# Predictions of a model fitted to DFT for materials that may not exist (not first-principles results)

Na2Ni5MnO8 (Cmcm)
functional: ML-r2SCAN+U
formation energy: -1.46 eV/atom